Rough figures, taken from calculations and perturbed at random

[approximate HSE06] 3C-SiC (F-43m, cubic), O replacing C adjacent to B replacing C (OC–BC): E_bind (positive means attraction) for neutral defects = 1.99 eV
[approximate HSE06] wurtzite GaN (P6_3mc, hexagonal), O replacing N adjacent to C replacing N (ON–CN): E_bind (positive means attraction) for C_N^{×} + O_N^{•} → (C_N–O_N)^{•} = 0.07 eV
[approximate HSE06] monoclinic HfO2, Ta replacing Hf adjacent to N replacing O (TaHf–NO): E_bind (positive means attraction) for neutral defects = 3.55 eV
[approximate HSE06] α-Al2O3 (R-3c), Ca on Al's site next to Ga on Al's site: E_bind (positive means attraction) for E_F at midgap = 0.25 eV